At the ML-r²SCAN+rVV10 with HSE06 band edges level, a Co(0001)/HfSiO₄(101) (zircon type) stack shows an electron barrier of 3.73 eV. At the ML-r²SCAN+rVV10 with HSE06 band edges level, Ru(0001) on CaO(001) (rock salt structure) shows an electron barrier of 2.78 eV.